# Predictions of a model fitted to DFT for possibly hypothetical materials

## a-Ga26Si8.3Zn5.1O60.6
ML-r2SCAN+rVV10 results
remark: a learned potential made the glass
mass density ρm: 4.50 g/cm³

## amorphous Si62Sn26Mg12 oxide
ML-r2SCAN+rVV10 results
remark: a learned potential made the glass
mass density ρm: 3.44 g/cm³

## a-P15.4Ba15Bi5.1Si1.1O63.4
ML-r2SCAN+rVV10 results
remark: a learned potential made the glass
mass density ρm: 4.84 g/cm³

## amorphous P42As8Ag5S45
ML-r2SCAN+rVV10 results
remark: a learned potential made the glass
mass density ρm: 3.06 g/cm³

## amorphous Fe70Mo18B7Ge5
ML-r2SCAN results
remark: a learned potential made the glass
mass density ρm: 8.14 g/cm³

## a-Al23.2Si10La6.8O50.5N9.6
ML-r2SCAN+rVV10 results
remark: a learned potential made the glass
mass density ρm: 3.71 g/cm³

## amorphous Fe66Si34 oxide
ML-r2SCAN+rVV10 results
remark: a learned potential made the glass
mass density ρm: 3.83 g/cm³

## amorphous germanium-tellurium (34 at.% Ge and 66 at.% Te)
ML-r2SCAN+rVV10 results
remark: a learned potential made the glass
mass density ρm: 5.42 g/cm³

## a-Mg28.1Si8.4Al7.5O56
ML-r2SCAN+rVV10 results
remark: a learned potential made the glass
mass density ρm: 2.93 g/cm³

## amorphous gallium-germanium-silicon-arsenic (9 at.% Ga, 10 at.% Ge, 67 at.% Si and 14 at.% As)
ML-r2SCAN+rVV10 results
remark: a learned potential made the glass
mass density ρm: 4.01 g/cm³

## amorphous lanthanum-germanium-tellurium (8 at.% La, 32 at.% Ge and 60 at.% Te)
ML-r2SCAN+rVV10 results
remark: a learned potential made the glass
mass density ρm: 5.52 g/cm³

## a-Hf19.4Nb7.6Sr7.6O65.4
ML-r2SCAN+rVV10 results
remark: a learned potential made the glass
mass density ρm: 7.11 g/cm³

## amorphous Sn46In37Ge11Al6 oxide
ML-r2SCAN+rVV10 results
remark: a learned potential made the glass
mass density ρm: 6.34 g/cm³

## amorphous germanium-silicon-selenium (26 at.% Ge, 16 at.% Si and 58 at.% Se)
ML-r2SCAN+rVV10 results
remark: a learned potential made the glass
mass density ρm: 4.06 g/cm³

## a-Al21.3Si13.3Sr3.4O62
ML-r2SCAN+rVV10 results
remark: a learned potential made the glass
mass density ρm: 2.90 g/cm³

## a-Hf18.9Ta4.9Zr4.6Si4.2O67.5
ML-r2SCAN+rVV10 results
remark: a learned potential made the glass
mass density ρm: 7.75 g/cm³